Surrogate-model predictions

According to ML-estimated HSE06, Zn on Si's site next to interstitial Mn in diamond cubic Si in Fd-3m has a complex binding energy (Zn(Si)⁻² + Mnᵢ⁺¹ → (Zn(Si)-Mnᵢ)⁻¹, isolated defects minus complex) of 1.5 eV.

According to ML-predicted HSE06, a complex of an interstitial Na atom and Ta substituting for Hf in monoclinic HfZrO₄ (HZO) in #7 (an ordered alloy) has a complex binding energy (neutral pair from neutral constituents, isolated defects minus complex) of 0.73 eV.

At the ML-HSE06 level, a complex of Y substituting for Al and S substituting for O in alpha-alumina in #167 shows a complex binding energy (Fermi energy at the conduction band edge, isolated defects minus complex) of 0.15 eV.

At the ML-HSE06 level, a complex of an interstitial vanadium atom and an interstitial N atom in monoclinic zirconia in #14 shows a complex binding energy (neutral pair from neutral constituents, isolated defects minus complex) of 2.96 eV.

According to estimated HSE06, a complex of Y substituting for Si and Al substituting for Si in alpha-quartz silica in #154 has a complex binding energy (neutral pair from neutral constituents, isolated defects minus complex) of 1.17 eV.

At the ML-HSE06 level, a complex of Hf substituting for Ga and As substituting for N in hexagonal gallium nitride shows a complex binding energy (As(N)⁺¹ + Hf(Ga)⁺¹ → (As(N)-Hf(Ga))⁺², isolated defects minus complex) of -0.53 eV.

According to ML-estimated HSE06, a complex of an interstitial Cr atom and Ca substituting for Hf in monoclinic hafnium oxide in #14 has a complex binding energy (Ca(Hf)⁻² + Crᵢ⁺³ → (Ca(Hf)-Crᵢ)⁺¹, isolated defects minus complex) of 2.05 eV.

At the ML-HSE06 level, a complex of an interstitial vanadium atom and P substituting for C in 4H-silicon carbide shows a complex binding energy (neutral pair from neutral constituents, isolated defects minus complex) of 0.92 eV.

At the ML-predicted HSE06 level, a complex of Mo substituting for Ga and In substituting for Ga in zinc-blende gallium arsenide in #216 shows a complex binding energy (In(Ga)⁰ + Mo(Ga)⁺¹ → (In(Ga)-Mo(Ga))⁺¹, isolated defects minus complex) of 0.05 eV.